Calculated results with some random noise added

The La_Hf substitutional defect directly beside the Zr_Hf substitutional defect in polar orthorhombic HfO2 was studied in approximate HSE06, where its binding energy of the neutral pair equals 0.25 eV.